Surrogate-model predictions

compound & symmetry & case & method & remark & result \\
\hline
monoclinic HfO2 & - & nearest-neighbor pair of a vacant O site and a Cd atom occupying a Hf site & estimated HSE06 & shallow levels aren't counted & transition level above valence band (+2/0) 0.7 eV \\
HfZrO4 & Pc & complex of substitutional potassium on the zirconium sublattice and a lithium atom occupying a hafnium site, an ordered alloy & estimated HSE06 & shallow levels aren't counted & E(-1/-2) − E_VBM 1.4 eV \\
wurtzite GaN & - & Nb occupying one Ga site and a vacancy left by a missing N atom on neighbouring sites & ML-estimated HSE06 & shallow levels aren't counted & +1/0 thermodynamic level (from VBM) 2.31 eV \\
4H-SiC & - & Cl_C-S_Si complex & ML-estimated HSE06 & shallow levels aren't counted & transition level above valence band (+1/0) 2.57 eV \\